film of BaO$_{2}$(001) on HgF$_{2}$(100) / ML-r²SCAN+rVV10 (remark: this method failed a lab check) / interface separation energy 0.89 J/m^2
film of InSb(110) on NaTlO$_{2}$(10$\bar{1}$1) / ML-r²SCAN+rVV10 (remark: this method failed a lab check) / interface separation energy 0.84 J/m^2
film of V$_{5}$Si$_{3}$(110) on ZnF$_{2}$(100) / ML-r²SCAN+rVV10 (remark: this method failed a lab check) / interface separation energy 2.03 J/m^2
F-43m InP(100) on R-3m RbHoS2(11-20) / ML-r²SCAN+rVV10 (remark: this method failed a lab check) / interface separation energy 0.77 J/m^2
P-4m2 AlInP2(112) [zincblende (110)] on I-42d AgInS2(101) / ML-r²SCAN+rVV10 (remark: this method failed a lab check) / interface separation energy 0.92 J/m^2
film of CaO(100) on PrSF(001) / ML-r²SCAN+rVV10 (remark: this method failed a lab check) / interface separation energy 0.42 J/m^2
Fm-3m Pt(111) on P63/m Nb3Te4(10-10) / ML-r²SCAN+rVV10 (remark: this method failed a lab check) / interface separation energy 2.42 J/m^2
F-43m ZnTe(110) on Fm-3m Ag(110) / ML-r²SCAN+rVV10 (remark: this method failed a lab check) / interface separation energy 1.05 J/m^2
film of W$_{2}$B(101) on AgTaF$_{6}$(102) / ML-r²SCAN+rVV10 (remark: this method failed a lab check) / interface separation energy 1.58 J/m^2
film of GdNbO$_{4}$(010) on SrCaGe(100) / ML-r²SCAN+rVV10 (remark: this method failed a lab check) / interface separation energy 0.73 J/m^2
film of BaO(100) on HgF$_{2}$(100) / ML-r²SCAN+rVV10 (remark: this method failed a lab check) / interface separation energy 1.34 J/m^2
film of Ca$_{3}$AsN(100) on RbLaO$_{2}$(10$\bar{1}$4), coincidence cell 2 / ML-r²SCAN+rVV10 (remark: this method failed a lab check) / interface separation energy 0.86 J/m^2
film of Fe$_{3}$Al(111) on SiGe(110) / ML-r²SCAN+rVV10 (remark: this method failed a lab check) / interface separation energy 3.54 J/m^2
film of LaNbO$_{4}$(010) on TiC(100) / ML-r²SCAN+rVV10 (remark: this method failed a lab check) / interface separation energy 1.10 J/m^2
film of RuO$_{2}$(100) on Ba$_{2}$ZnAs$_{2}$(010), coincidence cell 2 / ML-r²SCAN+rVV10 (remark: this method failed a lab check) / interface separation energy 1.38 J/m^2
film of Co$_{2}$MnSi(211) on CuTe(001) / ML-r²SCAN+rVV10 (remark: this method failed a lab check) / interface separation energy 1.41 J/m^2
film of LaFeO$_{3}$(001) on 4H SiC(10$\bar{1}$0) / ML-r²SCAN+rVV10 (remark: this method failed a lab check) / interface separation energy 2.72 J/m^2
film of CaIn$_{2}$P$_{2}$(0001) on InN(10$\bar{1}$0), coincidence cell 3 / ML-r²SCAN+rVV10 (remark: this method failed a lab check) / interface separation energy 2.00 J/m^2
P63/mmc Nd(0001) on C2/c Al2Ge2O7(11-1), fit 2 / ML-r²SCAN+rVV10 (remark: this method failed a lab check) / interface separation energy 2.88 J/m^2
Fm-3m Ir(111) on Fm-3m Al(100) / ML-r²SCAN+rVV10 (remark: this method failed a lab check) / interface separation energy 5.30 J/m^2
P63/mmc Zr(0001) on I41/amd HfSiO4(101) / ML-r²SCAN+rVV10 (remark: this method failed a lab check) / interface separation energy 2.07 J/m^2
film of Dy$_{2}$O$_{2}$Te(102) on CdCN$_{2}$(01$\bar{1}$2) / ML-r²SCAN+rVV10 (remark: this method failed a lab check) / interface separation energy 0.87 J/m^2
Fm-3m VN(100) on I4/mcm TiSb2(101) / ML-r²SCAN+rVV10 (remark: this method failed a lab check) / interface separation energy 1.27 J/m^2
R-3m PdCoO2(0001) on F-43m AlP(110) / ML-r²SCAN+rVV10 (remark: this method failed a lab check) / interface separation energy 3.62 J/m^2